Machine-learning estimates for materials that may not exist:

We ran ML-r²SCAN on CePuO4 (cerium plutonium oxide) in R-3m and found that its hole mass is 3 m_e.
When LiTlCd2O4 (lithium thallium cadmium oxide) in I4/mmm is calculated with ML-r²SCAN, the hole mass is 1.0 m_e.
When K2Li2HfS4 (potassium lithium hafnium sulfide) in C2/m is calculated with ML-r²SCAN, the hole mass is 1.0 m_e.
When CoSc16Ge15O56 in R-3m is calculated with ML-r²SCAN, the hole mass is 5 m_e.
We ran ML-r²SCAN+rVV10 on CuGe2H14C14O6 in Fmm2 and found that its hole mass is 10 m_e.
When Ba3 Li2 O16 P4 Zr1 in P-1 is calculated with ML-r²SCAN, the hole mass is 14 m_e.
We ran ML-r²SCAN+rVV10 on C8H24MnMg2Se10Sn4 in I-4 and found that its hole mass is 8 m_e.
We ran ML-r²SCAN+U on Ca1 Mn1 O4 Si1 in P-3 and found that its hole mass is 12 m_e.
We ran ML-r²SCAN on Ga1 O4 Pb1 Sb1 in P4_2/m and found that its hole mass is 1.6 m_e.
When Mn2InCoF9 (manganese indium cobalt fluoride) in P4/mbm is calculated with ML-r²SCAN+U, the hole mass is 11 m_e.
We ran ML-r²SCAN on AgHg2NiF8 (silver mercury nickel fluoride) in P2/m and found that its hole mass is 6 m_e.
When K2PrCl5 (potassium praseodymium chloride) in Pnma is calculated with ML-r²SCAN+rVV10, the hole mass is 6 m_e.
When anhydrous sodium alum in C2/m is calculated with ML-r²SCAN, the hole mass is 2.7 m_e.
We ran ML-r²SCAN+U+rVV10 on Mn2GeO3(OH)2·H2O in Pca2_1 and found that its hole mass is 13 m_e.
When monoclinic lithium metaborate is calculated with ML-r²SCAN+rVV10, the hole mass is 4 m_e.
When C40H26Br2 in C2 is calculated with ML-r²SCAN+rVV10, the hole mass is 8 m_e.
We ran ML-r²SCAN+rVV10 on B1 Ga1 H8 N1 in C2/c and found that its hole mass is 3 m_e.
When As1 In1 S1 in Pnma is calculated with ML-r²SCAN+rVV10, the hole mass is 0.7 m_e.
When Cd1 H6 Ir4 N8 S2 in P2_1/c is calculated with ML-r²SCAN+rVV10, the hole mass is 1.5 m_e.
We ran ML-r²SCAN+rVV10 on Mg2In6SbP7 in P3221 and found that its hole mass is 0.7 m_e.
We ran ML-r²SCAN on SrCaSc2O5 in I4/m and found that its hole mass is 1.7 m_e.
When CaDy2O4 in Pnma is calculated with ML-r²SCAN, the hole mass is 2.7 m_e.
When C27H28AsF2PPd in P1 is calculated with ML-r²SCAN+rVV10, the hole mass is 14 m_e.
We ran ML-r²SCAN on C1 K3 O8 V1 in Cm and found that its hole mass is 26 m_e.
We ran ML-r²SCAN on GdNa2F5 (gadolinium sodium fluoride) in Pnma and found that its hole mass is 14 m_e.
We ran ML-r²SCAN on Al1 Mg2 O10 Sc1 W3 in Pc and found that its hole mass is 6 m_e.
We ran ML-r²SCAN+rVV10 on Fr3GaS3 in C2/m and found that its hole mass is 5 m_e.
When C2H12FN6O3P in Cm is calculated with ML-r²SCAN+rVV10, the hole mass is 8 m_e.
When C6H18Ir2O16 in P-1 is calculated with ML-r²SCAN+U+rVV10, the hole mass is 10 m_e.
We ran ML-r²SCAN on Ba2HfF8 (barium hafnium fluoride) in Pnma and found that its hole mass is 17 m_e.
We ran ML-r²SCAN+U+rVV10 on InCrBr6 (indium chromium bromide) in C2 and found that its hole mass is 2.6 m_e.
We ran ML-r²SCAN on B3 Nb2 O20 Sc2 V3 in C222 and found that its hole mass is 4 m_e.